Estimated by a model fitted to DFT

Task: estimate the ML-r2SCAN+rVV10 result for a tetragonal IrO<sub>2</sub> (110)/cubic CuAu<sub>3</sub> (100) stack.
Answer: ideal work of separation 2.2 J m-2

Task: estimate the ML-r2SCAN+rVV10 result for P63/mmc Ta2GaC(0001) on C2/c Al2Ge2O7(11-1) (remark: this method failed a lab check: work of separation).
Answer: ideal work of separation 1.9 J m-2

Q: What does ML-r2SCAN+rVV10 give for a hexagonal Ti<sub>2</sub>GaN (0001)/cubic Ag (110) stack?
A: The ideal work of separation is 3.1 J m-2.

Task: estimate the ML-r2SCAN+rVV10 result for a cubic LuMg (111)/tetragonal TmOI (001) stack (remark: this method failed a lab check: work of separation).
Answer: ideal work of separation 0.9 J m-2

Q: What does ML-r2SCAN+rVV10 give for an orthorhombic Bi<sub>2</sub>TeO<sub>5</sub> (100)/cubic SiGe (110) stack?
A: The ideal work of separation is 1.2 J m-2.

Task: estimate the ML-r2SCAN+rVV10 result for P4/mmm TiAl(101) on F-43m ThNiSn(110) (remark: this method failed a lab check: work of separation).
Answer: ideal work of separation 2.4 J m-2

Task: estimate the ML-r2SCAN+rVV10 result for the interface between Cd (0001) and Si-terminated caesium chloride-type RuSi (111) (remark: this method has passed no lab check, and failed one on pairs that react).
Answer: ideal work of separation 1.4 J m-2

Q: What does ML-r2SCAN+rVV10 give for a cubic SrMg (100)/cubic Al (110) stack?
A: The ideal work of separation is 1.9 J m-2.

Q: What does ML-r2SCAN+rVV10 give for P63/mmc Ti3Al(20-21) on P63/mmc V2AlC(0001)?
A: The ideal work of separation is 5 J m-2.

Task: estimate the ML-r2SCAN+rVV10 result for a cubic Nb<sub>3</sub>Pt (110)/InSe (0001) [P6<sub>3</sub>/mmc] stack (remark: this method failed a lab check: work of separation).
Answer: ideal work of separation 2.2 J m-2

Q: What does ML-r2SCAN+rVV10 give for C2/m CoGe(110) on Fm-3m Rh(111)?
A: The ideal work of separation is 4 J m-2.

Q: What does ML-r2SCAN+rVV10 give for a hexagonal Ti<sub>3</sub>Al (0001)/hexagonal WC (10-10) stack?
A: The ideal work of separation is 5.4 J m-2.

Task: estimate the ML-r2SCAN+rVV10 result for a tetragonal Pt<sub>2</sub>Si (101)/cubic YNi<sub>2</sub> (110) stack.
Answer: ideal work of separation 3.9 J m-2

Q: What does ML-r2SCAN+rVV10 give for the interface between Sr (111) and orthorhombic perovskite-type CaTiO<sub>3</sub> (100) (remark: this method failed a lab check: a work of adhesion's change between two substrates)?
A: The ideal work of separation is 1.2 J m-2.

Task: estimate the ML-r2SCAN+rVV10 result for I4/mcm Mo5Si3(100) on Im-3m Nb(100).
Answer: ideal work of separation 4.6 J m-2

Q: What does ML-r2SCAN+rVV10 give for a cubic YPd<sub>3</sub> (100)/tetragonal CdGeAs<sub>2</sub> (100) stack (remark: this method failed a lab check: work of separation)?
A: The ideal work of separation is 2.4 J m-2.

Q: What does ML-r2SCAN+rVV10 give for a tetragonal Pa (110)/orthorhombic Mo<sub>2</sub>C (010) stack?
A: The ideal work of separation is 4.9 J m-2.

Q: What does ML-r2SCAN+rVV10 give for a cubic ZnSe (110)/rhombohedral RbLaSe<sub>2</sub> (10-14) stack?
A: The ideal work of separation is 0.3 J m-2.

Task: estimate the ML-r2SCAN+rVV10 result for P-3m1 CaZn2As2(10-11) on Pna21 MgSiN2(100).
Answer: ideal work of separation 1.1 J m-2

Q: What does ML-r2SCAN+rVV10 give for Fd-3m NdPt2(111) on P3221 SiO2(10-10) (remark: this method failed a lab check: work of separation)?
A: The ideal work of separation is 3.4 J m-2.

Q: What does ML-r2SCAN+rVV10 give for an orthorhombic HfSi (001)/orthorhombic TiGe<sub>2</sub> (111) stack?
A: The ideal work of separation is 2.2 J m-2.

Task: estimate the ML-r2SCAN+rVV10 result for a cubic HfIr<sub>3</sub> (100)/tetragonal TiAl<sub>3</sub> (112) stack.
Answer: ideal work of separation 5.4 J m-2

Task: estimate the ML-r2SCAN+rVV10 result for Ibam Ti6Ge5(011) on R-3m RbTbS2(10-14) (remark: this method failed a lab check: work of separation).
Answer: ideal work of separation 1.3 J m-2

Q: What does ML-r2SCAN+rVV10 give for a hexagonal LaGa<sub>2</sub> (10-11)/monoclinic Lu<sub>2</sub>WO<sub>6</sub> (001) stack (remark: this method failed a lab check: work of separation)?
A: The ideal work of separation is 1.4 J m-2.

Task: estimate the ML-r2SCAN+rVV10 result for a cubic ZnS (110)/cubic LiZnN (110) stack.
Answer: ideal work of separation 0.8 J m-2

Q: What does ML-r2SCAN+rVV10 give for an orthorhombic SrNbO<sub>3</sub> (010)/monoclinic Al<sub>2</sub>O<sub>3</sub> (100) stack (remark: this method failed a lab check: work of separation)?
A: The ideal work of separation is 1.8 J m-2.

Task: estimate the ML-r2SCAN+rVV10 result for P63/mmc V2AlC(0001) on Fm-3m LaBi(100).
Answer: ideal work of separation 2.3 J m-2

Task: estimate the ML-r2SCAN+rVV10 result for K(110) on IrO2(110) (rutile structure) (remark: this method has passed no lab check, and failed one on pairs that react).
Answer: ideal work of separation 1.7 J m-2

Task: estimate the ML-r2SCAN+rVV10 result for a rhombohedral Bi (0001)/cubic Au (110) stack.
Answer: ideal work of separation 1.2 J m-2

Q: What does ML-r2SCAN+rVV10 give for a tetragonal Ti<sub>4</sub>O<sub>5</sub> (101)/rhombohedral Sb<sub>2</sub>Te<sub>3</sub> (0001) stack (remark: this method failed a lab check: work of separation)?
A: The ideal work of separation is 2.2 J m-2.

Task: estimate the ML-r2SCAN+rVV10 result for the interface between Ni (001) and orthorhombic perovskite-type SrSnO<sub>3</sub> (001) (remark: this method failed a lab check: a work of adhesion's change between two substrates).
Answer: ideal work of separation 2.3 J m-2

Q: What does ML-r2SCAN+rVV10 give for an orthorhombic Ti<sub>3</sub>B<sub>4</sub> (001)/HfO<sub>2</sub> (100) [Pca2<sub>1</sub>] stack (remark: this method failed a lab check: work of separation)?
A: The ideal work of separation is 2.1 J m-2.